README: all listed values are machine-learned estimates of what the stated method would give and should not be cited as calculations or measurements. Some random noise has been added.

The surrogate r2SCAN meta-GGA functional places the work of separation after relaxation for Pd (111) deposited over H at a coverage of 0.18 ML on polar orthorhombic hafnia-structured HfO₂ (110) (remark: not checked against measurements) at 1.3 J/m^2.
Method: surrogate r2SCAN+rVV10; property: work of separation after relaxation; structure: Ni₂Si (210) coated with Cu (111), with B at a coverage of 0.27 ML at the boundary (remark: this method has passed no lab check, and failed one on pairs that react); value: about 3.5 J/m^2.
Q: What is the surrogate HSE06 hybrid DFT pair binding energy (energy released on pairing) for neutral defects for W on Ge's site next to interstitial Au in zinc-blende SiGe (F-43m, an ordered alloy)? A: 1.0 eV.
[surrogate HSE06 hybrid DFT] The binding energy (> 0 is attractive) for neutral pair from neutral constituents for the Zr-Sc pair (Zr(Ga)–Sc(i)) in gallium nitride is about 0.2 eV.
Turning to one Li atom in an interstitial position at the Si (100) face beneath a layer of SiO₂ (remark: an idealized interface; a learned potential made the glass), the surrogate r2SCAN meta-GGA segregation energy (best interface site versus semiconductor bulk, negative values favour pile-up) amounts to -1.61 eV.
The surrogate HSE06 hybrid DFT interstitial binding energy (relative to the existing neutral cluster and a distant neutral interstitial, positive if bound) for the vacancy-dopant cluster Ga2V in Si with interstitial Cu attached is 3.2 eV.
The surrogate r2SCAN meta-GGA data give the relaxed film-substrate work of separation for a layer of Cr (110) on a substrate of NbN (001) with a sheet density of 1.7e14 Mn atoms per cm² sandwiched between them (remark: not checked against measurements) as 2.6 J/m^2.
